Predictions of a model fitted to DFT for possibly hypothetical materials

Crystal  Functional  Result
tetragonal ZrO<sub>2</sub>(100)/RbH(110), fit 2  ML-r2SCAN+rVV10 with HSE06 band edges  VBO (ZrO<sub>2</sub> relative to RbH) -1.3 eV
SrSnO<sub>3</sub>(001)/NaI(110)  ML-r2SCAN+rVV10 with HSE06 band edges  VBO (SrSnO<sub>3</sub> relative to NaI) -1.0 eV
BaO<sub>2</sub>(001)/GaS(0001)  ML-r2SCAN+rVV10 with HSE06 band edges  VBO (BaO<sub>2</sub> relative to GaS) 0.4 eV
Ag<sub>2</sub>MoO<sub>4</sub>(110)/cubic GaN(110)  ML-r2SCAN+rVV10 with HSE06 band edges  VBO (Ag<sub>2</sub>MoO<sub>4</sub> relative to GaN) -0.1 eV
K<sub>2</sub>PdCl<sub>4</sub>(001)/MnF<sub>2</sub>(110)  ML-r2SCAN+rVV10 with HSE06 band edges  VBO (K<sub>2</sub>PdCl<sub>4</sub> relative to MnF<sub>2</sub>) 1.2 eV
HgCdO<sub>2</sub>(100)/PbTe(110)  ML-r2SCAN+rVV10 with HSE06 band edges  VBO (HgCdO<sub>2</sub> relative to PbTe) -1.7 eV
Ba<sub>2</sub>OTe(001)/OsSb<sub>2</sub>(010)  ML-r2SCAN+rVV10 with HSE06 band edges  VBO (Ba<sub>2</sub>OTe relative to OsSb<sub>2</sub>) -0.1 eV
NaI(100)/GeSb<sub>2</sub>Te<sub>4</sub>(0001)  ML-r2SCAN+rVV10 with HSE06 band edges  VBO (NaI relative to GeSb<sub>2</sub>Te<sub>4</sub>) -1.5 eV
MgHBr(001) [P4/nmm]/Ba<sub>2</sub>OTe(001)  ML-r2SCAN+rVV10 with HSE06 band edges  VBO (MgHBr relative to Ba<sub>2</sub>OTe) -3.1 eV
SrTe(100)/RbYS<sub>2</sub>(11-20)  ML-r2SCAN+rVV10 with HSE06 band edges  VBO (SrTe relative to RbYS<sub>2</sub>) 1.2 eV
MgAl<sub>2</sub>Se<sub>4</sub>(0001)/ε-GaSe(0001)  ML-r2SCAN+rVV10 with HSE06 band edges  VBO (MgAl<sub>2</sub>Se<sub>4</sub> relative to GaSe) 0.1 eV
ScCl<sub>3</sub>(0001)/RbYS<sub>2</sub>(0001)  ML-r2SCAN+rVV10 with HSE06 band edges  VBO (ScCl<sub>3</sub> relative to RbYS<sub>2</sub>) -4.2 eV
NaCl(100)/BiAlO<sub>3</sub>(11-20)  ML-r2SCAN+rVV10 with HSE06 band edges  VBO (NaCl relative to BiAlO<sub>3</sub>) -0.6 eV
Ca<sub>2</sub>Ta<sub>2</sub>O<sub>7</sub>(110)/LiB<sub>3</sub>O<sub>5</sub>(100)  ML-r2SCAN+rVV10 with HSE06 band edges  VBO (Ca<sub>2</sub>Ta<sub>2</sub>O<sub>7</sub> relative to LiB<sub>3</sub>O<sub>5</sub>) 2.4 eV
Ca<sub>3</sub>AsN(100)/CuGaS<sub>2</sub>(110), fit 3  ML-r2SCAN+rVV10 with HSE06 band edges  VBO (Ca<sub>3</sub>AsN relative to CuGaS<sub>2</sub>) 0.8 eV
Ge<sub>4</sub>As<sub>2</sub>Te<sub>7</sub>(0001)/RbLaO<sub>2</sub>(0001)  ML-r2SCAN+rVV10 with HSE06 band edges  VBO (Ge<sub>4</sub>As<sub>2</sub>Te<sub>7</sub> relative to RbLaO<sub>2</sub>) 0.5 eV